crystal, symmetry, system, theory, solution enthalpy referenced to the pure solute element [eV]
Cu, Fm-3m, dilute Si solute, ML-r2SCAN, -0.22
body-centered tetragonal In, -, dilute-limit Y incorporation, ML-r2SCAN, -1.50